Estimates, from a fitted model

Columns: ML-estimated dielectric constant ε_∞; ML-estimated energy gap [eV]; ML-estimated formation enthalpy [eV/atom]
Al0.7Ga0.3Sb (P63mc) | 11.2 1.26 -0.26
CsCr3O5 | 4.49 2.36 -2.28
Cs2ZnO2 | 3.27 3.82 -1.55
Hg2PdSe4 | 10.8 1.08 -0.25
Pb0.5Sn0.5Se | 24.5 0.23 -0.46
Y0.0392Sc0.5208In0.03Ga0.41N (P63mc) | 6.6 2.92 -1.36
Ga0.4In0.6P | 9.2 1.84 -0.42
RbAuSe2 | 6.4 1.40 -0.61
Y0.3Ru0.7O1.9 | 11.9 0.24 -1.87
NiCu2PdS4 | 12.9 0.63 -0.37
Sr0.69Ge0.31Se | 6.7 2.08 -1.61
Eu2SI2 | 4.37 2.25 -2.09
Mn0.8Mg0.2Bi2O4 | 5.4 2.28 -1.53
Ga6Sn2Pd2Se8S9 | 6.6 1.85 -0.65
Mg3Cr6WS2O21 | 3.52 2.62 -2.29
Sr0.04Ba0.96F2 (Fm-3m) | 2.14 10.45 -4.18
Al0.64Sn0.078Ge0.052Ga0.23C | 7.1 1.97 -0.04
Br3Rh | 6.1 1.50 -0.59
Sr3Li6In6N10 | 6.1 1.72 -0.49
YTbO3 | 3.87 5.41 -3.89
As2PbS6 (R3) | 7.6 1.86 -0.18
La2InCoO6 | 4.98 1.52 -2.73
Gd2NiO4 | 4.75 3.54 -3.02
Al0.72In0.28As | 8.9 2.06 -0.51
Ga1.96Al0.04O3 | 3.57 5.00 -2.29
GeP2S6 | 5.2 2.78 -0.33
I6S (P-3m1) | 7.1 1.66 0.07
SrCa2Ta2O8 | 3.93 4.59 -3.32
EuBe2Sb2 | 11.7 0.59 -0.50
CsSc3O5 | 3.69 5.19 -3.52
CsCaTmIn2S6 | 4.98 2.88 -1.57
Ba7SbO12 | 3.68 3.04 -2.55